crystal & symmetry & method & remark & result \\
\hline
ordered Hf$_{0.5}$Zr$_{1.5}$Zn & P4/mmm & ML-r²SCAN & - & plasma frequency 3.15 eV \\
amorphous B$_{0.8}$Ca$_{0.2}$O$_{1.4}$ & - & ML-r²SCAN with HSE06's shift & a learned potential made the glass; this method failed a lab check & estimated Tauc gap 7.14 eV \\